{"compound": "amorphous Te64Bi36 oxide", "method": "ML-r2SCAN+rVV10", "remark": "a learned potential made the glass", "elastic modulus (E) [GPa]": 41.3}
{"compound": "La2O3-BaO glass (45 mol% BaO, balance La2O3)", "method": "ML-r2SCAN+rVV10", "remark": "a learned potential made the glass", "elastic modulus (E) [GPa]": 57}
{"compound": "amorphous B82Ga18 oxide", "method": "ML-r2SCAN+rVV10", "remark": "a learned potential made the glass", "elastic modulus (E) [GPa]": 38.9}
{"compound": "Ca0.83W0.09Si0.08O1.26 glass", "method": "ML-r2SCAN+rVV10", "remark": "a learned potential made the glass", "elastic modulus (E) [GPa]": 70}
{"compound": "amorphous Co78Nb10Si12", "method": "ML-DFT-r2SCAN", "remark": "a learned potential made the glass; the modulus is about 15% above a fully relaxed glass's", "elastic modulus (E) [GPa]": 167}
{"compound": "Si42Te58 glass", "method": "ML-r2SCAN+rVV10", "remark": "a learned potential made the glass", "elastic modulus (E) [GPa]": 21.8}
{"compound": "amorphous Al63Si27B10 oxynitride with 17% N", "method": "ML-r2SCAN+rVV10", "remark": "a learned potential made the glass", "elastic modulus (E) [GPa]": 136}
{"compound": "Ta0.83Si0.1Bi0.07O2.38 glass", "method": "ML-r2SCAN+rVV10", "remark": "a learned potential made the glass", "elastic modulus (E) [GPa]": 85}
{"compound": "As26Ge23Sb14Te37 glass", "method": "ML-r2SCAN+rVV10", "remark": "a learned potential made the glass", "elastic modulus (E) [GPa]": 26.8}
{"compound": "Al2O3-GeO2-Y2O3 glass (40 mol% GeO2 and 20 mol% Y2O3, balance Al2O3)", "method": "ML-r2SCAN+rVV10", "remark": "a learned potential made the glass", "elastic modulus (E) [GPa]": 116}
{"compound": "Si0.53Zr0.47O2 glass", "method": "ML-r2SCAN+rVV10", "remark": "a learned potential made the glass", "elastic modulus (E) [GPa]": 85}
{"compound": "glassy Al20Ni41Pt39", "method": "ML-DFT-r2SCAN", "remark": "a learned potential made the glass; the modulus is about 15% above a fully relaxed glass's", "elastic modulus (E) [GPa]": 121}
{"compound": "HfO2-ZrO2-La2O3-Y2O3 glass (31.1 mol% ZrO2, 9.4 mol% La2O3 and 1.7 mol% Y2O3, balance HfO2)", "method": "ML-r2SCAN+rVV10", "remark": "a learned potential made the glass", "elastic modulus (E) [GPa]": 129}
{"compound": "amorphous Si62Al26Y12 oxide", "method": "ML-r2SCAN+rVV10", "remark": "a learned potential made the glass", "elastic modulus (E) [GPa]": 81}
{"compound": "amorphous Al96N4 at 2.618 g/cm³", "method": "ML-r2SCAN+rVV10", "remark": "a learned potential made the glass", "elastic modulus (E) [GPa]": 123}
{"compound": "glassy Ca22Co23Cu8Zr47", "method": "ML-DFT-r2SCAN", "remark": "a learned potential made the glass; the modulus is about 15% above a fully relaxed glass's", "elastic modulus (E) [GPa]": 46.5}
{"compound": "amorphous Al46Zr37Hf17 oxide", "method": "ML-r2SCAN+rVV10", "remark": "a learned potential made the glass", "elastic modulus (E) [GPa]": 147}
{"compound": "Al2O3-ZrO2-WO3 glass (34.1 mol% ZrO2 and 10.9 mol% WO3, balance Al2O3)", "method": "ML-r2SCAN+rVV10", "remark": "a learned potential made the glass", "elastic modulus (E) [GPa]": 138}
{"compound": "glassy Co14Lu8Zr78", "method": "ML-DFT-r2SCAN", "remark": "a learned potential made the glass; the modulus is about 15% above a fully relaxed glass's", "elastic modulus (E) [GPa]": 65}
{"compound": "Si0.58B0.33Al0.09OxNy glass (N/(N+O) = 0.57)", "method": "ML-r2SCAN+rVV10", "remark": "a learned potential made the glass", "elastic modulus (E) [GPa]": 146}
{"compound": "amorphous Si80B10Zr10 oxynitride with 11% N", "method": "ML-r2SCAN+rVV10", "remark": "a learned potential made the glass", "elastic modulus (E) [GPa]": 75}
{"compound": "Ta2O5-SrO-TeO2 glass (27.4 mol% Ta2O5 and 25.5 mol% TeO2, balance SrO)", "method": "ML-r2SCAN+rVV10", "remark": "a learned potential made the glass", "elastic modulus (E) [GPa]": 59}
{"compound": "Ge8S69Sn23 glass", "method": "ML-r2SCAN+rVV10", "remark": "a learned potential made the glass", "elastic modulus (E) [GPa]": 22.7}
{"compound": "amorphous Hf74Sn26 oxide", "method": "ML-r2SCAN+rVV10", "remark": "a learned potential made the glass", "elastic modulus (E) [GPa]": 143}
{"compound": "amorphous Hf40Al32Zr22B6 oxide", "method": "ML-r2SCAN+rVV10", "remark": "a learned potential made the glass", "elastic modulus (E) [GPa]": 144}
{"compound": "amorphous Sn5Se35Te60", "method": "ML-r2SCAN+rVV10", "remark": "a learned potential made the glass", "elastic modulus (E) [GPa]": 17.9}
{"compound": "Ge47Se35Te18 glass", "method": "ML-r2SCAN+rVV10", "remark": "a learned potential made the glass", "elastic modulus (E) [GPa]": 27.7}
{"compound": "amorphous Si92Y8 oxynitride with 48% N", "method": "ML-r2SCAN+rVV10", "remark": "a learned potential made the glass", "elastic modulus (E) [GPa]": 151}
{"compound": "As19Ge39Sb17Se25 glass", "method": "ML-r2SCAN+rVV10", "remark": "a learned potential made the glass", "elastic modulus (E) [GPa]": 37.6}
{"compound": "Sb16Se68Y16 glass", "method": "ML-r2SCAN+rVV10", "remark": "a learned potential made the glass", "elastic modulus (E) [GPa]": 26.7}
{"compound": "amorphous Fe68B21W11", "method": "ML-DFT-r2SCAN", "remark": "a learned potential made the glass; the modulus is about 15% above a fully relaxed glass's", "elastic modulus (E) [GPa]": 185}
{"compound": "Al2O3-SiO2-Y2O3 glass (27.6 mol% Al2O3 and 21.6 mol% Y2O3, balance SiO2)", "method": "ML-r2SCAN+rVV10", "remark": "a learned potential made the glass", "elastic modulus (E) [GPa]": 103}